Estimates only: a machine-learned model predicted what each named method would give, and no value below is a calculation or measurement. Some random noise has been added.

Going by ML-r2SCAN, the segregation energy (best interface site versus semiconductor bulk, negative values favour pile-up) for a substitutional B atom at an interface site in the VNi3/Si(110) stack (remark: an idealized interface) should be -0.42 eV.
The predicted segregation energy (dopant energy at the best interface site minus that inside the semiconductor) for the H interstitial at the plane of contact between amorphous Y2O3 and Si(001) (remark: an idealized interface; a learned potential made the glass), using ML-r2SCAN, is -0.44 eV.
Checked the ML-r2SCAN dopant segregation energy for an interstitial Au atom at the Na/Si(110) interface (remark: an idealized interface) and got -3.2 eV.
Estimated segregation energy (minimum dopant energy over interface sites minus its energy within the semiconductor) for the Zr interstitial at the boundary between Si(001) and a film of Mo (remark: an idealized interface) (ML-r2SCAN): about -2.1 eV.
ML-r2SCAN predicts the best-site segregation energy (interface minus semiconductor interior) for one C atom in an interstitial position at the boundary between Si(110) and a film of TaGe2 (remark: an idealized interface) to be -2.82 eV.
If ML-r2SCAN is used for a single Mo interstitial at the interface between Rh2Ge and Si(001) (remark: an idealized interface), the resulting segregation energy (negative when the best interface site is more stable than a site inside the semiconductor) is -2.0 eV.
For Be on the Si sublattice at an interface site in the CaGe/Si(001) stack (remark: an idealized interface), the best-site segregation energy expected from ML-r2SCAN is -1.14 eV.
Result for a single S interstitial at the junction of Ir2Si (Co2Si type) and Ge(110) (remark: an idealized interface), ML-r2SCAN level, minimum segregation energy (interface minus semiconductor interior, at the most favourable site): about -3.63 eV.
Note that the ML-r2SCAN minimum segregation energy (interface minus semiconductor interior, at the most favourable site) for one Se atom in place of a host Ge atom at the plane of contact between Nb3Au2 and Ge(111) (remark: an idealized interface) is about -3.5 eV.
What does ML-r2SCAN give for the segregation energy per atom (most stable interface position minus a position inside the semiconductor) of interstitial Ta at the interface of ScGe on Ge(001) (remark: an idealized interface)? -1.75 eV.
With exchange and correlation described by ML-r2SCAN, the interfacial dopant segregation energy for the TaNi2/Ge(111) heterointerface hosting an interstitial Na atom (remark: an idealized interface) is about -1.0 eV.
